Output of a DFT surrogate for possibly hypothetical materials

ML-HSE06 hybrid DFT gives monoclinic NaAgSnS$_3$ (Cc) an electronic permittivity of 4.84. ML-r²SCAN+U and HSE06 predicts that monoclinic LaMnF$_5$ (C2/c) has an electronic permittivity of 2.16. ML-r²SCAN and PBEsol+U gives monoclinic BiMnSe$_2$Br (C2/m) an electronic permittivity of 10.2. ML-r2SCAN meta-GGA predicts that hexagonal MgSO$_4$ (magnesium sulfate) (P6$_2$22) has an electronic permittivity of 2.29. ML-HSE06 hybrid DFT gives Ba2MgWO6 (P21/c) an electronic permittivity of 4.05. ML-r2SCAN meta-GGA gives tetragonal Rb$_3$PtH$_5$ (P4/mbm) an electronic permittivity of 2.97. ML-r2SCAN meta-GGA gives orthorhombic Li$_2$CdSnS$_4$ (Pmn2$_1$) an electronic permittivity of 4.59. ML-HSE06 hybrid DFT predicts that Y2HfBi2S8 (P-1) has an electronic permittivity of 7.51. ML-r2SCAN meta-GGA predicts that triclinic SiCuSe$_2$ (P1) has an electronic permittivity by r2SCAN of 8.0. ML-HSE06 hybrid DFT predicts that rhombohedral HVO$_3$ (R$\bar{3}$) has an electronic permittivity of 4.94. ML-HSE06 hybrid DFT gives orthorhombic LaTa$_3$O$_9$ (Pnma) an electronic permittivity of 4.76. ML-HSE06 hybrid DFT gives orthorhombic PbCdCl$_4$ (Cmcm) an electronic permittivity of 3.69. ML-HSE06 hybrid DFT gives monoclinic Ca$_2$NbN$_3$ (C2/c) an electronic permittivity of 5.91. ML-r2SCAN meta-GGA predicts that orthorhombic LiInS$_2$ (lithium thioindate) (Pna2$_1$) has an electronic permittivity by r2SCAN of 4.56. ML-r²SCAN+U and HSE06 gives trigonal Mg$_2$NiTe$_4$O$_{10}$Cl$_2$ (P$\bar{3}$m1) an electronic permittivity of 3.71. ML-r2SCAN meta-GGA predicts that La2NiTiO6 (P21/c) has an electronic permittivity of 5.43. ML-r2SCAN meta-GGA gives RbInAs (C2/m) an electronic permittivity of 8.5. ML-r²SCAN and r²SCAN+rVV10 predicts that triclinic C$_{10}$H$_4$I$_2$O$_3$ (P$\bar{1}$) has an electronic permittivity of 3.57. ML-r2SCAN meta-GGA gives monoclinic Au$_3$PTe$_2$S$_2$ (C2) an electronic permittivity by r2SCAN of 12.3. ML-r2SCAN meta-GGA gives tetragonal CaMnSn (P4/nmm) an electronic permittivity of 16.3. ML-HSE06 hybrid DFT gives orthorhombic Rb$_2$CuO$_2$ (Immm) an electronic permittivity of 3.19. ML-r2SCAN meta-GGA gives rhombohedral NpTeO$_6$ (R$\bar{3}$) an electronic permittivity of 5.39. ML-HSE06 hybrid DFT gives orthorhombic Ba$_2$SnS$_4$ (Pnma) an electronic permittivity of 4.65. ML-B3LYP gives Gd7Ag8GaO16 (Cm) an electronic permittivity of 4.28. ML-HSE06 hybrid DFT predicts that tetragonal AuBrO$_4$ (I4$_1$/a) has an electronic permittivity of 4.31. ML-HSE06 hybrid DFT gives triclinic Si$_3$H$_{32}$C$_{21}$N$_4$ (P$\bar{1}$) an electronic permittivity of 2.71. ML-r2SCAN meta-GGA gives cubic Ge$_3$N$_4$ (germanium nitride) (P$\bar{4}$3m) an electronic permittivity of 5.38. ML-r²SCAN+U and HSE06 predicts that monoclinic CuScTi$_9$O$_{20}$ (C2/m) has an electronic permittivity of 5.16. ML-HSE06 hybrid DFT gives orthorhombic LiPr(CO$_3$)$_2$ (Aea2) an electronic permittivity of 2.83. ML-r2SCAN meta-GGA gives monoclinic Sr$_2$ZnAsN (P2$_1$/m) an electronic permittivity of 7.60. ML-r²SCANh gives rhombohedral Mg$_3$Sc$_5$W$_3$N$_{13}$ (R3c) an electronic permittivity of 6.95. ML-r²SCAN+U and HSE06 gives MnVCr3P2O14 (P21) an electronic permittivity of 4.10.